Machine-learning estimates for real and hypothetical materials:

When V₆Ga₂C (vanadium gallium carbide) (Immm, No. 71) is calculated with ML-r²SCAN, the bulk modulus B0 is 178 GPa. We ran ML-r²SCAN on intermetallic La₂Y₃Au₄ (P2₁/c, No. 14) and found that its heat of formation is -0.84 eV/atom. When CoAl(110) deposited on KCl(001) (rock salt structure) is calculated with ML-r²SCAN+rVV10 (remark: this method failed a lab check), the work of separation is 0.30 J/m^2. We ran ML-r²SCAN on Ti₃Sn on amorphous Al₂O₃ (remark: a learned potential made the glass) and found that its unrelaxed interfacial separation energy per unit area is 1.63 J/m^2. When LiO₆SbTe (R3, No. 146) is calculated with ML-r²SCAN, the heat of formation is -1.47 eV/atom. We ran ML-r²SCAN on Ta₁₇AlB₁₇ (tantalum aluminum boride) (P4/mmm, No. 123) and found that its estimated band gap is 0.00 eV. When the vanadium vacancy (Vac_V) in Bi₃K₃S₃₀ScV₁₅ (P-1, No. 2) (at the allowed chemical potentials that minimize its formation energy) is calculated with ML-r²SCAN with HSE06 band edges (remark: further charges may be stable), the formation energy (EF = Eg/2) is 1.41 eV. We ran ML-r²SCAN+rVV10 on Cu(111) deposited on ZnTiO₃(10−14) (ilmenite structure) (remark: this method failed a lab check) and found that its work of separation is 1.07 J/m^2. When the (010) surface plane of BaBi₂Se₄ (barium bismuth selenide) (Imma, No. 74) (from the bulk band edges) is calculated with ML-r²SCAN, the IP is 5.13 eV. We ran ML-r²SCAN on amorphous Sr–Sb–P–Se (12 at.% Sr, 12 at.% Sb, 19 at.% P and 57 at.% Se) (remark: a learned potential made the glass) and found that its static relative permittivity is 16.5. We ran ML-r²SCAN+rVV10 on amorphous titanium zirconium bismuth oxide (Zr/(Ti+Zr+Bi) = 0.4, Bi/(Ti+Zr+Bi) = 0.11) (remark: a learned potential made the glass) and found that its tensile modulus is 120 GPa. We ran ML-r²SCAN+U and HSE06 on MgCoCr₄O₈ (magnesium cobalt chromium oxide) (Fddd, No. 70) and found that its optical dielectric constant is 4.33. We ran ML-r²SCAN+rVV10 with HSE06 band edges on the single-layer GeS/MoSi₂(110) interface (remark: this method failed a lab check) and found that its n-type Schottky barrier is 0.89 eV. We ran ML-r²SCAN+rVV10 on amorphous silicon boron aluminum oxide (B/(Si+B+Al) = 0.38, Al/(Si+B+Al) = 0.14) (remark: a learned potential made the glass) and found that its formation energy is -2.83 eV/atom. We ran ML-r²SCAN with HSE06's shift on amorphous As–P–Te (20 at.% As, 28 at.% P and 52 at.% Te) (remark: a learned potential made the glass; this method failed a lab check) and found that its estimated Eg (Tauc) is 0.61 eV. We ran ML-r²SCAN on intermetallic ThPtAl₃ (103) (I4mm, No. 107) and found that its work function Φ is 3.99 eV.